Machine-learning estimates for known or invented materials.

We ran ML-r2SCAN on amorphous SiO<sub>2</sub>/HfO<sub>2</sub> with a dipole layer of Tb oxide (10.9×10¹⁴ cations/cm²) (remark: a learned potential made the glass; this method failed a lab check; the HfO2 is largely crystalline) and found that its threshold shift is -0.410 V.

When an a-Be<sub>0.9</sub>Sn<sub>0.1</sub>O<sub>1.1</sub>/GaN stack is calculated with ML-r2SCAN with hybrid band edges (remark: a learned potential made the glass; this method failed a lab check), the electron barrier is 1.50 eV.

When the WC/CdTe(110) metal-semiconductor junction is calculated with ML-r2SCAN, the interface energy is 2.58 J/m².

We ran ML-r2SCAN on cubic Co<sub>3</sub>Ge<sub>7</sub> (Im-3m, #229) (remark: without LO-TO splitting) and found that its top optical phonon is 294 cm⁻¹.

When triclinic SmMoO<sub>3</sub> (P1, #1) is calculated with ML-r2SCAN+U, the mean electron mass is 2.39 electron masses.

When Ce(111) on LiTaO3(10−10) (lithium niobate structure) is calculated with ML-r2SCAN+rVV10 (remark: this method failed a lab check), the work of separation is 1.82 J/m².

We ran ML-r2SCAN+rVV10 on orthorhombic PH<sub>22</sub>C<sub>25</sub>O<sub>6</sub> (Pnma, #62) and found that its mean electron mass is 7.6 electron masses.

We ran ML-r2SCAN on perovskite gadolinium scandium oxide and found that its electronic permittivity is 4.48.

We ran an ML model of the study of adsorption in HSE06+D4 (starting from r2SCAN's structures) on the orthorhombic PdPtGe<sub>2</sub>(210) surface (Pmc2<sub>1</sub>, #26) and found that its adsorption energy of CH3 by HSE06+D4 is 0.23 eV.

We ran ML-HSE06 + SOC on an Al<sub>0.0625</sub>Ga<sub>0.9375</sub>As<sub>0.1875</sub>Sb<sub>0.8125</sub>/AlAs heterostructure (substrate: GaSb(110)) (remark: this method failed a lab check) and found that its hole barrier from the first layer into the second is 0.81 eV.

When Cl migration by the vacancy mechanism in DyMoO4Cl (C2/m) (charge: -1, path: the easiest) is calculated with ML-r2SCAN on a learned potential's paths, the migration barrier is 1.10 eV.

When the NbS<sub>2</sub>/ML PtTe<sub>2</sub> contact is calculated with ML-r2SCAN+rVV10 with HSE06 band edges (remark: this method failed a lab check), the electron barrier is 1.03 eV.